Estimated by a model fitted to DFT

Crystal, Symmetry, Case, Theory, Remark, Result
ceria (CeO2), No. 225, Te-vacancy pair (Te(O)–V(Ce)), ML-HSE, shallow levels aren't counted, transition level above valence band (-2/-4) 2.56 eV
monoclinic HfO2, -, B-O pair (B(Hf)–O(i)), estimated HSE, -, binding energy (positive if they attract) (B_Hf(0) + O_i(0) → B_Hf–O_i(0)) 1.45 eV
diamond cubic Si, No. 227, pair made of substitutional Bi and a vanadium interstitial, ML-estimated HSE, -, binding energy (positive if they attract) (Bi_Si(0) + vanadium_i(0) → Bi_Si–vanadium_i(0)) 0.55 eV
C, Fd-3m, Ge on C's site next to Se on C's site, ML-HSE, -, binding energy (positive if they attract) (Fermi level at the conduction band's bottom) -0.75 eV
alpha-Al2O3, -, vacancy-Ni pair (V(O)–Ni(i)), ML-predicted HSE, shallow levels aren't counted, transition level above valence band (+3/+2) 2.07 eV
hexagonal La2O3, P-3m1, Ca on La's site next to Si on La's site, estimated HSE, -, binding energy (positive if they attract) (between neutral defects) 4.43 eV
zinc-blende Si0.5Ge0.5, -, "pair made of Sn incorporated on the Ge sublattice and vanadium incorporated on the Si sublattice, alloy in an ordered configuration", estimated HSE, -, binding energy (positive if they attract) (Fermi level at the conduction band's bottom) 0.18 eV
bulk 2H-Se2W, -, "I(i) migration, 1+ charge state", surrogate HSE, -, migration barrier 1.08 eV
HfZrO4, Pc, "Re on Hf's site next to a vacancy of Hf, an ordered alloy", ML-HSE, -, binding energy (positive if they attract) (between neutral defects) 5.16 eV
4H-CSi, -, "diffusion of Si-site Sr via Si vacancies, 2- charge state", ML-predicted r²SCAN, -, migration barrier 3.91 eV
c-In2O3, -, Ca-Ti pair (Ca(In)–Ti(In)), ML-estimated HSE, -, binding energy (positive if they attract) (Ca_In(-1) + Ti_In(+1) → Ca_In–Ti_In(0)) 0.57 eV
cubic BN, No. 216, Br-F pair (Br(N)–F(N)), surrogate HSE, -, binding energy (positive if they attract) (Br_N(+2) + F_N(+2) → Br_N–F_N(+4)) -2.16 eV
quartz-type GeO2, -, C-vacancy pair (C(O)–V(Ge)), ML-predicted HSE, -, binding energy (positive if they attract) (between neutral defects) 5.82 eV
monoclinic O2Zr, -, Ba-N pair (Ba(Zr)–N(O)), ML-HSE, -, binding energy (positive if they attract) (Ba_Zr(0) + N_O(+2) → Ba_Zr–N_O(+2)) 2.72 eV
2H-S2W, -, Ba-Mg pair (Ba(W)–Mg(W)), estimated HSE, shallow levels aren't counted, transition level above valence band (-2/-3) 1.38 eV
wurtzite AlN, -, "diffusion of N-site O via N vacancies, neutral charge state", ML-estimated HSE, -, migration barrier 5 eV